Machine-learning estimates, not calculations

According to surrogate HSE06, the C-Se pair (C_i–Se_O) in baddeleyite-type HfO2 has a pair binding energy (Fermi level in the middle of the gap, > 0 is attractive) of 0.79 eV.